crystal & space group & case & method & remark & result \\
\hline
a-Lu$_{0.8}$Sr$_{0.2}$O$_{1.4}$ gate dielectric on GaN & - & - & ML-r2SCAN with hybrid band edges & a learned potential made the glass; this method failed a lab check & conduction band offset (CBO, Lu$_{0.8}$Sr$_{0.2}$O$_{1.4}$ relative to GaN) 1.44 eV \\
Ba$_{2}$Hf$_{12}$Ta$_{9}$N$_{22}$ & Cmmm, orthorhombic & - & ML-DFT-PBEsol & - & formation energy from the elements -1.55 eV per atom \\
Y$_{16}$Al$_{15}$CrO$_{48}$ & P1, triclinic & - & ML-DFT (r2SCAN) & - & estimated band gap E$_{g}$ 3.25 eV \\
Y$_{4}$CoGa$_{12}$ & Im$\bar{3}$m, cubic & - & ML-DFT (r2SCAN) & - & electron-phonon resistivity at 300 K 24.5 μΩ-cm \\
Sr$_{11}$W$_{3}$O$_{18}$ & C2/c, monoclinic & (100) slab & ML-RPBE & - & RPBE adsorption energy of CH$_{3}$ 0.47 eV \\
Rb$_{4}$PbP$_{2}$Se$_{8}$ & Ibam, orthorhombic & at T = 300 K & ML-r2SCAN+rVV10 & - & κ$_{lat}$ without phonon-isotope scattering 0.33 W m-1 K-1 \\
Cd$_{2}$Mg$_{2}$SSe$_{3}$ & Pc, monoclinic & - & ML-DFT (r2SCAN) & - & bulk modulus K 53 GPa \\
amorphous Co79B19Mo2 & - & - & ML-DFT (r2SCAN) & a learned potential made the glass & mass density 8.48 g/cm³ \\
hexagonal WC(11$\bar{2}$0) on a monoclinic MgGeO$_{3}$(110) substrate & - & - & ML-r2SCAN+rVV10 with HSE06 band edges & this method failed a lab check & n-type Schottky barrier height 0.45 eV \\
interface between Zr$_{2}$Cu and H-terminated diamond(111) & - & - & ML-DFT (r2SCAN) & - & interfacial energy per unit area (γ$_{int}$) 0.65 J/m² \\
MgAl2CdGe2Te8 & I-42d & - & ML-DFT (r2SCAN) & - & shear modulus 11.4 GPa \\
BaSnGe$_{2}$S$_{4}$ & P4/mmm, tetragonal & - & ML-r2SCAN+rVV10 & - & shear modulus 28.1 GPa \\
CdS0.125Se0.5625Te0.3125/InAs on InAs(001) & - & - & ML-HSE06 + SOC & this method failed a lab check & conduction band lineup (InAs measured from CdS$_{0.125}$Se$_{0.5625}$Te$_{0.3125}$) -0.42 eV \\
Gd$_{3}$Y$_{5}$O$_{12}$ & P1, triclinic & - & ML-DD-r2SCANH with spin-orbit coupling & - & estimated band gap E$_{g}$ 6.52 eV \\
Hf$_{2}$Sc$_{2}$N$_{3}$ & C2/m, monoclinic & (20$\bar{1}$) slab & ML-DFT (r2SCAN) & - & WF 3.57 eV \\
Sr$_{3}$BaSi$_{8}$(SeO$_{3}$)$_{16}$ & P1, triclinic & - & ML-GW (G₀W₀@r2SCAN) & - & estimated band gap E$_{g}$ 5.67 eV \\